Calculated results with some random noise added

Calculations on F on O's site next to a vacancy of Hf in monoclinic HfO2 [P21/c] with approximate HSE06 (remark: the host may rearrange around F_O–v_Hf(+1); the host may rearrange around v_Hf(0)) yield a binding energy (positive if they attract) (F_O(+1) + v_Hf(0) → F_O–v_Hf(+1)) of 0.31 eV.